Estimates for ideal, clean interfaces

TaMoN(001)/Mg3Nb6O11(01-12); ML-r2SCAN+rVV10 (remark: this method failed a lab check: work of separation); W_sep 2.07 J m⁻²
BaNb7O9(001)/CoSi(100); ML-r2SCAN+rVV10; W_sep 1.96 J m⁻²
I41md NbP(001) on I-4 Cu2ZnSnS4(001); ML-r2SCAN+rVV10 (remark: this method failed a lab check: work of separation); W_sep 3.02 J m⁻²
Ta5Ge3(110)/ScPtSb(110); ML-r2SCAN+rVV10 (remark: this method failed a lab check: work of separation); W_sep 2.92 J m⁻²
YSi(010)/TiO2(101) [I41/amd]; ML-r2SCAN+rVV10 (remark: this method failed a lab check: work of separation); W_sep 1.71 J m⁻²
K3P(10-10)/RbAgO(101); ML-r2SCAN+rVV10; W_sep 0.57 J m⁻²
β-MoTe2(001)/Ti5Se4(100); ML-r2SCAN+rVV10; W_sep 0.37 J m⁻²
TiSi2(001) [Fddd]/ZrSi2(021); ML-r2SCAN+rVV10; W_sep 2.58 J m⁻²
MoSi2(101)/RuAl(100); ML-r2SCAN+rVV10; W_sep 5.93 J m⁻²
CuTe(001)/Ta2Ni(211); ML-r2SCAN+rVV10; W_sep 2.13 J m⁻²
Cmce CoGe2(110) on F-43m InP(110); ML-r2SCAN+rVV10 (remark: this method failed a lab check: work of separation); W_sep 1.71 J m⁻²
HoHg(110)/CoGe(001); ML-r2SCAN+rVV10; W_sep 3.06 J m⁻²